Estimated by a model fitted to DFT

monoclinic HfO2, nearest-neighbor pair of a Ni atom at an interstitial site and F replacing an O atom by ML-estimated HSE06 → energy gain upon F_O(+1) + Ni_i(+2) → F_O–Ni_i(+3) -0.46 eV
zinc-blende BAs, complex of Ga on the B site and interstitial Cl by ML-HSE06 → binding energy evaluated at the conduction band's bottom 0.29 eV
corundum (Al2O3), Zr on Al's site next to interstitial Fe by surrogate HSE06 → neutral binding energy 1.01 eV
silicon, Cu at a Si site paired with a Mn atom at an interstitial site by ML-predicted HSE06 → binding energy in the neutral charge state 2.47 eV
wurtzite GaN (space group P63mc), F on N's site next to Zr on Ga's site by ML-estimated HSE06 → Fermi-level-dependent binding energy at mid-gap -1.03 eV
anatase TiO2, Si substituting for Ti as a nearest neighbour of the Sc-on-Ti substitution by ML-estimated HSE06 → binding energy (positive if they attract) (Sc_Ti(-1) + Si_Ti(0) → Sc_Ti–Si_Ti(-1)) 0.07 eV
rock-salt MgO, Hf_Mg substitutional defect paired with a single Ba atom replacing Mg at nearest-neighbour distance by ML-estimated HSE06 → binding energy (positive if they attract) (between neutral defects) 0.3 eV
4H-SiC, F_C-Mg_Si complex by estimated HSE06 → neutral binding energy 5.74 eV
zinc-blende ZnSe, As_Zn substitution paired with an extra, interstitial Cu atom by ML-predicted HSE06 → reaction energy gain for As_Zn(0) + Cu_i(+1) → As_Zn–Cu_i(+1) 0.38 eV
monoclinic Ga2O3, aluminum atom occupying a gallium site paired with a nitrogen atom at an interstitial site by surrogate HSE06 → binding energy associated with Al_Ga(0) + N_i(+1) → Al_Ga–N_i(+1) 0.08 eV
diamond-cubic Ge, Be_Ge substitution next to a Ni_i interstitial by ML-HSE06 → binding energy with the Fermi level at mid-gap 0.37 eV
2H-MoS2 (space group P63/mmc), 1NN complex of the O-on-S substitution with a single In atom replacing Mo by ML-estimated HSE06 → neutral complex dissociation energy 0.36 eV
InGaZnO4 (space group P2/m), Sc on In's site next to Si on O's site, an ordered alloy by ML-predicted HSE06 → binding energy (positive if they attract) (Sc_In(0) + Si_O(+4) → Sc_In–Si_O(+4)) 0.29 eV
cubic BN, Br on N's site next to interstitial Cu by ML-estimated HSE06 → binding energy at E_F = the conduction band's bottom 1.26 eV
diamond (C), nearest-neighbor pair of a Fe_i interstitial and P on the C site by estimated HSE06 → energy lowering upon pairing, P_C(0) + Fe_i(0) → P_C–Fe_i(0) 1.75 eV
fluorite CeO2, Cl on O's site next to Zr on Ce's site by ML-predicted HSE06 → binding energy (positive if they attract) (Cl_O(+3) + Zr_Ce(0) → Cl_O–Zr_Ce(+3)) 0.67 eV
zinc-blende GaAs (space group F-43m), F interstitial and O on the As sublattice side by side by ML-HSE06 → binding energy (positive if they attract) (between neutral defects) 2.27 eV
zinc-blende InP, substitutional germanium on the indium sublattice paired with silicon on the indium site by ML-estimated HSE06 → binding energy of the +2 complex -0.34 eV
CuAu-type InGaAs2, V_As-K_i complex, an ordered alloy by surrogate HSE06 → complex binding energy for total charge 0 0.32 eV
beta-Si3N4 (space group P63/m), vacant nitrogen site beside zinc replacing a silicon atom by surrogate HSE06 → neutral complex dissociation energy 4.82 eV
wurtzite BeO, nearest-neighbor pair of interstitial H and Ga replacing a Be atom by surrogate HSE06 → neutral complex dissociation energy 5.01 eV
alpha-quartz SiO2 (space group P3221), Fe on Si's site next to interstitial O by ML-HSE06 → binding energy evaluated at mid-gap 0.69 eV